Surrogate-model predictions

ML-estimated r²SCAN+rVV10 run on I4/mcm V5Si3(101) grown on R-3m Ti5Al2C3(0001) finished: work of separation = 4.28 J/m²
ML-estimated r²SCAN+rVV10 run on P-6m2 WN(10-10) grown on F-43m ZnSe(110) (remark: this method failed a lab check: work of separation) finished: work of separation = 0.44 J/m²
ML-estimated r²SCAN+rVV10 run on P63/mmc Tc(0001) grown on Fm-3m ZrN(100) finished: work of separation = 3.13 J/m²
ML-estimated r²SCAN+rVV10 run on Pmmn CuTe(001) grown on Fm-3m NaBr(100) (remark: this method failed a lab check: work of separation) finished: work of separation = 0.18 J/m²
ML-estimated r²SCAN+rVV10 run on Pm-3m HoHg(111) grown on F-43m HfPdSn(100) (remark: this method failed a lab check: work of separation) finished: work of separation = 2.58 J/m²
ML-estimated r²SCAN+rVV10 run on Cmcm TiSi2(001) grown on Pnma NiGe(011) finished: work of separation = 2.15 J/m²
ML-estimated r²SCAN+rVV10 run on Pnma PtGe(101) grown on P63/mmc Be(10-11) finished: work of separation = 2.98 J/m²
ML-estimated r²SCAN+rVV10 run on Pmmn Cu3Al(001) grown on R-3m Ba3Nb2O8(0001) (remark: this method failed a lab check: work of separation) finished: work of separation = 0.41 J/m²
ML-estimated r²SCAN+rVV10 run on Pm-3m HoRh(111) grown on R-3m RbDyO2(10-14) (remark: this method failed a lab check: work of separation) finished: work of separation = 1.21 J/m²
ML-estimated r²SCAN+rVV10 run on Fm-3m AcH2(111) grown on P-3m1 PdTe2(0001) finished: work of separation = 1.97 J/m²
ML-estimated r²SCAN+rVV10 run on P-4m2 InGaP2(100) [zincblende (110)] grown on Immm Na2PtO2(001) finished: work of separation = 0.46 J/m²
ML-estimated r²SCAN+rVV10 run on Pm-3m TiTc(110) on Fm-3m Ir(100) finished: work of separation = 6.21 J/m²